Cs3IrF7 (Cm, #8) was studied in ML-r2SCAN, where its electron density of states mass equals 16.2 m_e.

Within ML-r2SCAN+rVV10, tellurium disulfide (P2_1, #4) is found to have an electron density of states mass of 1.53 m_e.

Within ML-r2SCAN+U, BaCaF4 (Cmc2_1, #36) is found to have an electron density of states mass of 0.56 m_e.

Within ML-r2SCAN+rVV10, Li2TeSeS2 (Cm) is found to have an electron density of states mass of 0.78 m_e.

C12H14PbN4O14 (P-1) was studied in ML-r2SCAN+U+rVV10, where its electron density of states mass equals 8.4 m_e.

C8H6Br2HgCo4 (P2_1/c, #14) was studied in ML-r2SCAN+rVV10, where its electron density of states mass equals 6.7 m_e.

Within ML-r2SCAN+rVV10, SrPb3Se4 (Cmmm) is found to have an electron density of states mass of 0.215 m_e.

Ca3Te2S (Cc, #9) was studied in ML-r2SCAN+rVV10, where its electron density of states mass equals 1.14 m_e.

KPaH2Br8 (P-1) was studied in ML-r2SCAN+rVV10, where its electron density of states mass equals 33 m_e.

CaMn2P2 (I4/mmm, #139) was studied in ML-r2SCAN, where its electron density of states mass equals 1.63 m_e.

Within ML-r2SCAN+rVV10, Ag2HgPbCl6 (R3, #146) is found to have an electron density of states mass of 1.63 m_e.

Zn4B6O12Se (I-43m) was studied in ML-r2SCAN, where its electron density of states mass equals 0.47 m_e.